Rough figures, taken from calculations and perturbed at random

compound  symmetry  system  method  remark  result
o-HfO2  Pca21  Si substituting for Hf next to the Sc_Hf substitutional defect  approximate HSE06  the host may rearrange around Sc_Hf–Si_Hf(+1); the host may rearrange around Sc_Hf–Si_Hf(+2)  thermodynamic charge transition level (+2/+1) from the valence band 0.37 eV
wurtzite ZnO  -  P_int [+3]  approximate r2SCAN  In r2SCAN a form with the displaced host atom further from the guest, or the host further rearranged, lies up to 0.3 eV below the lowest compact form; At the lowest form or the saddle a carrier is only weakly bound, and spreads over much of the supercell  migration enthalpy (within the (0 0 1) plane) 1.44 eV
bixbyite In2O3  -  molybdenum on the indium site paired with interstitial fluorine  approximate HSE06  Mo_In–F_i(+2) is lower with its parts further apart; F_i(+1) can rearrange into a lower defect; F_i can rearrange into a lower defect  binding energy evaluated at the host's own trapped hole's level 0.22 eV
silicon  -  nearest-neighbor pair of a sodium atom at an interstitial site and a carbon atom occupying a silicon site  approximate HSE06  -  pair binding energy at total charge +1 -0.39 eV
TiO2  -  S_int^+2, anatase  approximate r2SCAN  -  energy barrier for diffusion (excluding formation) (in all three dimensions) 1.52 eV
hexagonal La2O3  -  missing lanthanum atom beside fluorine replacing an oxygen atom  approximate HSE06  the host may rearrange around F_O–v_La(+1); F_O–v_La can rearrange into a lower defect; the host may rearrange around v_La(0)  binding energy for F_O(+1) + v_La(0) → F_O–v_La(+1) 0.33 eV
quartz-type GeO2  -  Al on Ge's site next to N on O's site  approximate HSE06  -  binding energy (attraction positive) for Al_Ge(-1) + N_O(0) → Al_Ge–N_O(-1) -0.48 eV
α-quartz SiO2  P3221  Mg_Si-F_i pair  approximate HSE06  Mg_Si–F_i(+1) can rearrange into a lower defect; the host may rearrange around Mg_Si–F_i(+1); Mg_Si–F_i(0) can rearrange into a lower defect; Mg_Si–F_i can rearrange into a lower defect  transition level for +1/0 relative to the VBM 1.39 eV
4H-SiC  -  substitutional Ga on the Si site with substitutional Si on the C site as its nearest neighbour  approximate HSE06  Ga_Si–Si_C(+1) can rearrange into a lower defect; Ga_Si–Si_C can rearrange into a lower defect  transition level above valence band (+1/0) 0.82 eV
HfZrO4  Pc  lanthanum in place of one zirconium atom next to strontium on the hafnium site, an ordered alloy  approximate HSE06  the host may rearrange around La_Zr–Sr_Hf(+1); the host may rearrange around Sr_Hf(+1)  pair binding energy at total charge +1 0.52 eV
wurtzite GaN  P63mc  one O atom in place of a host N atom immediately neighbouring Be occupying one Ga site  approximate HSE06  -  pair binding energy for a Fermi level at mid-gap 0.88 eV
monoclinic ZrO2  -  one La atom in place of a host Zr atom and one N atom in place of a host O atom on neighbouring sites  approximate HSE06  the host may rearrange around La_Zr–N_O(+4)  energy of the +4/+3 transition above the valence band top 0.88 eV